Learned estimates of DFT results for possibly hypothetical materials (not first-principles results):

Task: estimate the ML-r²SCAN result for a (11-2)-oriented surface of FeGaZrO5 (C2/c).
Answer: E_vac − E_VBM 6.25 eV

Q: What does ML-r2SCAN+rVV10 give for Ag3SbO3 (Cmc21)?
A: The shear modulus μ is 14.0 GPa.

Task: estimate the ML-r2SCAN+rVV10 result for cobalt(0001) on a rock salt-type vanadium carbide (001) substrate (remark: this method failed a lab check).
Answer: interfacial cleavage energy 3.18 J m⁻²

Task: estimate the ML-r²SCAN result for a stack with a mixed oxide of boron (75%) and radium (25%) between amorphous SiO2 and amorphous HfO2 (remark: a learned potential made the glass; this method failed a lab check; the HfO2 is largely crystalline).
Answer: threshold-voltage change (ΔVTH) -0.689 V

Q: What does ML-HSE06 give for W_i in WSe3 (P1) (remark: further charges may be stable)?
A: The ε(+/0) − Ev is 0.90 eV.

Task: estimate the ML-HSE06 result for a (31-1)-oriented surface of Pu2UNa3S6 (C2/m) (from the bulk band edges).
Answer: E_vac − E_VBM 3.81 eV

Task: estimate the ML-HSE06 result for a (100)-oriented surface of orthorhombic Ca2Ge (from the bulk band edges).
Answer: E_vac − E_VBM 2.43 eV

Q: What does ML-r²SCAN give for ScIn3 on CdS(000-1)?
A: The interfacial energy is -0.67 J m⁻².